Estimated by a model fitted to DFT

{"formula": "alpha-quartz SiO2", "sg": "P3221", "case": "As on Si's site next to K on Si's site", "xc": "ML-estimated DFT-HSE06", "complex binding energy for As_Si (q = +1) + K_Si (q = -3) ⇌ (As_Si-K_Si) (q = -2) (positive = bound) [eV]": 3.25}